# Values estimated by a neural network

ML-r²SCAN+rVV10 run on amorphous Al55Si26Mg19 oxide (remark: a learned potential made the glass) finished: ρ = 2.89 g/cm3
ML-r²SCAN+rVV10 run on melt-quenched amorphous AlSrBOxNy (Al:Sr:B = 57:26:17, O:N = 80:20) (remark: a learned potential made the glass) finished: ρ = 3.34 g/cm3
ML-r²SCAN+rVV10 run on melt-quenched amorphous Nb0.59Si0.28Ti0.13O2.295 (remark: a learned potential made the glass) finished: ρ = 3.61 g/cm3
ML-r²SCAN+rVV10 run on melt-quenched amorphous S38Sb29Te33 (remark: a learned potential made the glass) finished: ρ = 4.84 g/cm3
ML-r²SCAN+rVV10 run on melt-quenched amorphous Si0.57Y0.26Ge0.17O1.87 (remark: a learned potential made the glass) finished: ρ = 3.38 g/cm3
ML-r²SCAN+rVV10 run on melt-quenched amorphous Ge22Sb5Se25Te48 (remark: a learned potential made the glass) finished: ρ = 5.10 g/cm3
ML-r²SCAN+rVV10 run on amorphous Hf67Zr21Al12 oxynitride with 25% N (remark: a learned potential made the glass) finished: ρ = 8.32 g/cm3
ML-r2SCAN meta-GGA run on amorphous Co68Ta17Sc15 (remark: a learned potential made the glass) finished: ρ = 9.49 g/cm3
ML-r2SCAN meta-GGA run on a-B15Co48Fe37 (remark: a learned potential made the glass) finished: ρ = 8.02 g/cm3
ML-r2SCAN meta-GGA run on melt-quenched amorphous Co58Cr8Fe12N22 (remark: a learned potential made the glass) finished: ρ = 7.74 g/cm3
ML-r²SCAN+rVV10 run on amorphous Te17As16Si12S55 (remark: a learned potential made the glass) finished: ρ = 3.13 g/cm3
ML-r²SCAN+rVV10 run on melt-quenched amorphous In0.63Mg0.2W0.1Ga0.07O1.55 (remark: a learned potential made the glass) finished: ρ = 6.35 g/cm3
ML-r²SCAN+rVV10 run on melt-quenched amorphous S23Si6Te71 (remark: a learned potential made the glass) finished: ρ = 4.90 g/cm3
ML-r2SCAN meta-GGA run on a-B38Co36Fe26 (remark: a learned potential made the glass) finished: ρ = 7.44 g/cm3
ML-r²SCAN+rVV10 run on melt-quenched amorphous SiAlOxNy (Si:Al = 91:9, O:N = 5:95) (remark: a learned potential made the glass) finished: ρ = 3.04 g/cm3
ML-r2SCAN meta-GGA run on a-Ca28W72 (remark: a learned potential made the glass) finished: ρ = 10.43 g/cm3